Machine-learning estimates for real and hypothetical materials (not simulated directly).

When a neutral vacancy on the Cu sublattice (V_{Cu}) in O₁₆H₁₂Cu₂N₈ (space group P1̄) (Cu-rich growth conditions) is calculated with ML-r2SCAN+rVV10, the formation energy E_f is 2.7 eV.
We ran ML-DFT (r2SCAN) on a neutral vacancy on the O sublattice (V_{O}) in Sr₂La₂O₇ (space group Fd3̄m) (O-rich growth conditions) and found that its formation energy E_f is -0.3 eV.
When a neutral C vacancy in Li2Ni2C (space group P4/mmm) (C-rich) is calculated with ML-DFT (r2SCAN), the formation energy E_f is 0.9 eV.
When a neutral vacancy on the B sublattice (V_{B}) in RbB₂F₇ (space group C2) (B-rich growth conditions) is calculated with ML-DFT (r2SCAN), the formation energy E_f is 12.2 eV.
When a neutral vacancy on the Cr sublattice (V_{Cr}) in Nb₂CrMo₂ (space group P4/mbm) (Cr-rich growth conditions) is calculated with ML-DFT (r2SCAN), the formation energy E_f is 2.2 eV.
We ran ML-r2SCAN+rVV10 on a neutral vacancy on the Bi sublattice (V_{Bi}) in LaSeBi (space group Cmcm) (Bi-rich growth conditions) and found that its formation energy E_f is 0.8 eV.
When a neutral vacancy on the Li sublattice (V_{Li}) in BaLiScTe₃ (space group Cmcm) (Li-rich growth conditions) is calculated with ML-r2SCAN+rVV10, the formation energy E_f is 2.0 eV.
We ran ML-r2SCAN+rVV10 on a neutral vacancy on the Sb sublattice (V_{Sb}) in Zn₅Ga₅SbAs₄S₅ (space group Pmm2) (Sb-rich growth conditions) and found that its formation energy E_f is 2.1 eV.